ML estimates for real and hypothetical materials

* C5O4N4 (Pca2_1, orthorhombic), (110) face: ML-r2SCAN ionisation energy 7.84 eV
* Sc4SBr6 (Pbam, orthorhombic): ML-r²SCAN+rVV10 predicted energy gap 0.00 eV
* amorphous GeSbSe (atomic ratio Ge:Sb:Se = 15:16:69): ML-r²SCAN+D3 (remark: a learned potential made the glass) formation energy -0.15 eV atom⁻¹
* BaRuF6 (R-3, rhombohedral), ruthenium-on-barium antisite defect (Ru_Ba), optimal growth conditions for forming the defect: ML-r²SCAN with HSE06 band edges (remark: further charges may be stable) defect formation energy E^f for a mid-gap Fermi level 2.21 eV